Estimated by a model fitted to DFT

crystal  space group  system  functional  result
bulk 2H-MoS2  -  Bi_int^+3  ML-predicted r2SCAN  hopping barrier for long-range diffusion 1.57 eV
AlN  -  -4 state of Sr_Al bound to a nearest-neighbour Al vacancy, wurtzite  estimated r2SCAN  migration energy 2.87 eV
CaF2  Fm-3m  interstitial Pd diffusion, fluorite-type, charge +2  ML-estimated r2SCAN  activation energy for migration 2.09 eV
SiC  -  Co_i, q = +1, 3C  ML-r2SCAN  hopping barrier for long-range diffusion 2.69 eV
HfO2  -  substitutional Br on the O sublattice diffusing with a O vacancy, q = +3, polar orthorhombic  ML-r2SCAN  migration barrier 1.73 eV
SnO2  P42/mnm  H_int(-1), rutile  ML-estimated r2SCAN  rate-limiting migration barrier 0.8 eV
Si  Fd-3m  Co substituting Si and migrating via a Si vacancy in charge state +1, diamond-cubic  estimated r2SCAN  migration barrier 1.23 eV
TiO2  I41/amd  mobile interstitial Co [0], anatase  surrogate HSE06  hopping barrier for long-range diffusion 0.67 eV